Surrogate-model predictions for possibly hypothetical materials (not first-principles results).

According to ML-r2SCAN+rVV10, Sn2TeS3 (space group C2/m, no. 12) has a hole mass of 0.75 m_e.